Approximate values from a learned model for real and hypothetical materials:

| Formula | Space group | Case | Theory | Remark | Result |
|---|---|---|---|---|---|
| (001) orthorhombic Sr3Zn2Si2 surface | Immm | - | ML-r2SCAN | - | work function 2.05 eV |
| platinum | - | dilute S impurity | ML-r2SCAN | - | heat of solution from its element 1.76 eV |
| orthorhombic Ag3CrCl8 | C222 | - | ML-r2SCAN+U+rVV10 | - | energy of formation -0.82 eV per atom |
| hexagonal HfZnSr | P6_3mc | - | ML-r2SCAN | - | plasma energy in r2SCAN 2.22 eV |
| a-Al2O3/RuIr interface, interfacial oxygen 2 nm⁻² | - | - | ML-r2SCAN | a learned potential made the glass | unrelaxed work of separation 1.61 J/m² |
| tetragonal BaLa2Sc2O7 | P4_2/mnm | yttrium dopant on a barium site (Y_Ba), in the growth environment that most promotes this defect | ML-r2SCAN with HSE06 band edges | further charges may be stable | formation energy with Fermi level in mid gap -0.12 eV |
| rhombohedral Mn3Ni3Sn2WO14 | R3 | - | ML-r2SCAN+U | - | bulk modulus 168 GPa |
| orthorhombic C4H4SN10 | Pbcn | - | ML-r2SCAN+rVV10 | - | energy of formation 0.16 eV per atom |
| a-Ti0.7Sn0.3O1.71N0.19 in contact with 4H-SiC | - | - | ML-r2SCAN with hybrid band edges | a learned potential made the glass; this method failed a lab check | electron barrier -0.55 eV |
| orthorhombic CaSnS3 | Pbca | - | ML-r2SCAN | - | energy of formation -1.21 eV per atom |
| monoclinic Al8C4SeSO2 | P2_1 | at a temperature of 300 K | ML-r2SCAN | - | isotopically pure lattice thermal conductivity 28.3 W/(m K) |
| junction between SrHf0.5Ti0.5O3 and Sr0.5Pb0.5HfO3 on LaScO3(001) | - | - | an ML model of a dielectric-dependent hybrid with spin–orbit coupling | this method failed a lab check | hole barrier from the first layer into the second -0.92 eV |
| W3Te2Se4 | P-6m2 | - | ML-r2SCAN and r2SCAN+rVV10 | - | electronic permittivity 12.4 |
| monoclinic BaLaTe4 | C2/m | - | ML-r2SCAN+rVV10 | - | estimated band gap 0.00 eV |
| amorphous As86La14 oxide | - | - | ML-r2SCAN | a learned potential made the glass | formation energy -2.04 eV/atom |
| orthorhombic Rb2BO2(OH) | Pnma | - | ML-r2SCAN | - | mean electron mass 0.50 electron masses |